| Compound | Symmetry | Functional | Mean sound speed [km/s] |
|---|---|---|---|
| Hf3Se | P3m1, trigonal | ML-r²SCAN | 2.5 |
| Hf3Ti5Al2C5 | P3m1, trigonal | ML-r²SCAN | 4.7 |
| In4Pb3 | Immm, orthorhombic | ML-r²SCAN | 1.09 |
| Sr5TeS4 | C2/m, monoclinic | ML-r²SCAN+rVV10 | 3.2 |
| Co3PoBr7 | P3m1, trigonal | ML-r²SCAN+rVV10 | 1.6 |
| Ca5Au3 | I4/mcm, tetragonal | ML-r²SCAN | 1.8 |
| Ag3Au3In | P63/m | ML-r²SCAN | 1.5 |
| Ir5GaSb | P4/mmm | ML-r²SCAN | 2.7 |
| Y8Mg4Al12Pd3Au2 | P2, monoclinic | ML-r²SCAN | 3.5 |
| Bi3InTe6 | Cmc21, orthorhombic | ML-r²SCAN+rVV10 | 1.5 |
| ScFeCuGe2 | I-4m2, tetragonal | ML-r²SCAN | 3.1 |
| Y3Ta3V6Fe2Pt25 | P4/nmm | ML-r²SCAN | 2.7 |